Approximate values from a learned model for real and hypothetical materials (not first-principles results).

[ML-DFT-r2SCAN] Sr2SnSbPt (space group P4, tetragonal): interband ε2 (2 eV) = 13
[ML-DFT-r2SCAN] Sc7Os2Te2 (space group Imm2, orthorhombic): interband ε2 (2 eV) = 14
[ML-DFT-r2SCAN] CrRu2Rh2 (space group R-3m, rhombohedral): interband ε2 (2 eV) = 44
[ML-DFT-r2SCAN] Ca8MnAlAu4N4 (space group I4/mmm): interband ε2 (2 eV) = 6.6
[ML-r2SCAN+rVV10] Sr2MgRh (space group R3m, rhombohedral): interband ε2 (2 eV) = 10
[ML-r2SCAN+rVV10] AuTeS (space group C2/m, monoclinic): interband ε2 (2 eV) = 18
[ML-DFT-r2SCAN] HfInGa3CoNiPd5 (space group Pmmm): interband ε2 (2 eV) = 19
[ML-DFT-r2SCAN] Hf3ZrZn2 (space group P4/mmm): interband ε2 (2 eV) = 23